Estimates for ideal, clean interfaces

ML-estimated r²SCAN+rVV10 gives P-43m Cu3TaSe4(110) on Fd-3m ZnCr2O4(110) an interfacial work of separation of 1.31 J/m^2.

ML-estimated r²SCAN+rVV10 gives Fm-3m ErSb(100) on Im-3m Cs(110) an interfacial work of separation of 0.57 J/m^2.

ML-estimated r²SCAN+rVV10 gives a monoclinic ZrSe3 (001)/cubic ZnTe (110) junction an interfacial work of separation of 0.21 J/m^2.

ML-estimated r²SCAN+rVV10 predicts that Fm-3m Ni(100) on I4/mcm Zr2Si(101) has an interfacial work of separation of 3.85 J/m^2.

ML-estimated r²SCAN+rVV10 predicts that a cubic TmAu (111)/rhombohedral Al2O3 (0001) junction (remark: this method failed a lab check: work of separation) has an interfacial work of separation of 2.95 J/m^2.

ML-estimated r²SCAN+rVV10 predicts that a 413 MAX phase AlTi4N3 (0001)/B2 YbIn (100) junction has an interfacial work of separation of 3.37 J/m^2.

ML-estimated r²SCAN+rVV10 gives a tetragonal Hf2Si (101)/cubic YN (100) junction (remark: this method failed a lab check: work of separation) an interfacial work of separation of 1.47 J/m^2.

ML-estimated r²SCAN+rVV10 gives a hexagonal NbAu2 (10-11)/hexagonal Ru (0001) junction an interfacial work of separation of 4.24 J/m^2.

ML-estimated r²SCAN+rVV10 predicts that P63/mcm Sc5Si3(10-10) on C2/m TaSb2(10-1) has an interfacial work of separation of 1.96 J/m^2.

ML-estimated r²SCAN+rVV10 gives P63/mmc Hf2S(0001) on Pn-3m Cu2O(110) (remark: this method failed a lab check: work of separation) an interfacial work of separation of 3.93 J/m^2.

ML-estimated r²SCAN+rVV10 predicts that P6/mmm NbAu2(10-10) on Fm-3m HfN(100) has an interfacial work of separation of 2.84 J/m^2.

ML-estimated r²SCAN+rVV10 gives a tetragonal Pt2Si (101)/monoclinic Ba2TiO4 (010) junction (remark: this method failed a lab check: work of separation) an interfacial work of separation of 0.83 J/m^2.

ML-estimated r²SCAN+rVV10 gives a tetragonal ZrH2 (112)/monoclinic TaSb2 (10-1) junction an interfacial work of separation of 1.53 J/m^2.

ML-estimated r²SCAN+rVV10 gives P4/mmm MnIr(110) on Fm-3m Co2MnAl(111) an interfacial work of separation of 4.61 J/m^2.

ML-estimated r²SCAN+rVV10 gives a body-centered cubic Li (100)/orthorhombic LaBO3 (101) junction (remark: this method failed a lab check: work of separation) an interfacial work of separation of 0.99 J/m^2.

ML-estimated r²SCAN+rVV10 predicts that the Sr (001)/OsO2 (110) (rutile structure) interface (remark: this method has passed no lab check, and failed one on pairs that react) has an interfacial work of separation of 2.82 J/m^2.

ML-estimated r²SCAN+rVV10 predicts that an α-CaF2 (111)/B1 NaH (100) junction has an interfacial work of separation of 0.43 J/m^2.

ML-estimated r²SCAN+rVV10 predicts that a hexagonal C (0001)/hexagonal Ru (10-10) junction has an interfacial work of separation of 0.82 J/m^2.

ML-estimated r²SCAN+rVV10 predicts that Im-3m Mo(110) on P-6m2 WN(10-10) has an interfacial work of separation of 3.49 J/m^2.

ML-estimated r²SCAN+rVV10 predicts that C2/m CuAl(10-1) on P4/mmm NbIr(110) has an interfacial work of separation of 4.22 J/m^2.

ML-estimated r²SCAN+rVV10 predicts that a monoclinic NbTe2 (20-1)/cubic AuZn (100) junction has an interfacial work of separation of 1.2 J/m^2.

ML-estimated r²SCAN+rVV10 predicts that a rhombohedral RbNdO2 (0001)/hexagonal MnTe (0001) junction has an interfacial work of separation of 0.37 J/m^2.

ML-estimated r²SCAN+rVV10 predicts that Pt3Sn(111) on N-ended Ti3AlN(001) (antiperovskite structure) (remark: this method has passed no lab check, and failed one on pairs that react) has an interfacial work of separation of 3.38 J/m^2.

ML-estimated r²SCAN+rVV10 predicts that I4/mcm CoSn2(100) on Pm-3m ScPd3(111) has an interfacial work of separation of 2.37 J/m^2.